# ML estimates for possibly hypothetical materials

Crystal & Method & Remark & Interfacial work of separation [J m⁻²] \\
\hline
C2/m As2Te3(100) on P-3m1 La2O3(0001), fit 2 & ML-r2SCAN+rVV10 & this method failed a lab check & 0.32 \\
SiO2 (001) [P4_12_12]/tetragonal Pb2ZrTiO6 (110) [perovskite (100)] interface & ML-r2SCAN+rVV10 & this method failed a lab check & 2.31 \\